Ca2CuO3 [Cmc2_1]; ML-r2SCAN; ε_elec from r2SCAN 4.6
Rb2MnBr5 [I4mm]; ML-r2SCAN+rVV10 and PBEsol+U; electronic dielectric constant 5.1
Co2NaO10V3 [P2_1/m]; ML-r2SCAN+U and HSE06; electronic dielectric constant 4.2
Ba2N3Nb [C2/c]; ML-HSE06; electronic dielectric constant 5.5